Estimates, from a fitted model

For each compound: ML-estimated high-frequency relative permittivity; ML-estimated enthalpy of formation ΔH_f [eV/atom]
Sr$_{1.94}$Pb$_{0.06}$SiO$_{4}$: 3.1, -3.31
GeC: 7.3, 0.12
InB$_{3}$O$_{6}$: 2.9, -2.51
cubic Ga$_{5}$Ho$_{3}$S$_{12}$ [Ia-3d, #230]: 5.9, -1.45
trigonal Be$_{2}$SrSb$_{2}$ [P-3m1, #164]: 10, -0.46
CsCl$_{0.96}$F$_{0.04}$: 2.6, -2.32
Y$_{3}$IO$_{8}$: 3.7, -2.80
NaCoGe$_{2}$O$_{6}$: 3.4, -1.87
Pb1.83Mg0.8Nb1.2O6.39: 5.5, -2.22
K3LiSi2H6N6: 3.0, -0.71
Br$_{5}$KSr$_{2}$: 2.9, -2.36
WCr$_{2}$Sr$_{3}$O$_{9}$: 5.1, -2.82
BaYGe4N7 [P63mc]: 5.2, -0.69
Ba$_{4}$PN$_{3}$: 7.7, -0.83
Mg$_{2}$Fe$_{12}$Ce$_{2}$Ba$_{2}$O$_{25}$: 4.7, -2.25
Hg2Pt3F8: 4.1, -1.20
Ge$_{0.95}$Sn$_{0.05}$O$_{2}$: 3.4, -1.94
Ta$_{3}$CsO$_{8}$: 4.0, -3.00
rhombohedral Al$_{2}$CaB$_{2}$O$_{7}$ [R32, #155]: 2.3, -3.17
CdAs$_{2}$S$_{6}$: 6.3, -0.23
Al4GaSb2As3: 10, -0.43
KGaS2: 4.1, -1.26
Sn$_{2}$Sb$_{2}$Te$_{4}$S: 33, -0.28
In$_{0.05}$TePb$_{0.95}$: 31, -0.36
CoAg$_{2}$S$_{2}$: 9, -0.28
Sr$_{3}$Ba$_{2}$Si$_{2}$N$_{6}$: 5.0, -1.16
Tm$_{3}$Tb$_{3}$Cl$_{4}$O$_{23}$: 3.0, -1.76
CaPr2O4 [I4/mmm]: 4.3, -3.56
GeV$_{4}$O$_{8}$: 5.9, -2.44
Fe$_{12}$Mg$_{2}$Sr$_{2}$O$_{22}$: 4.8, -2.04